Compound & Functional & Interface energy [J/m²] \\
\hline
InAlAs$_{2}$ (001)–Zn interface & ML-r2SCAN & 0.52 \\